At the ML-r2SCAN with HSE06 band edges level, Mg on Al's site in Ni11Al14O32 [P4/nnc] (remark: further charges may be stable) shows a donor level (+/0) above Ev of 0.3 eV.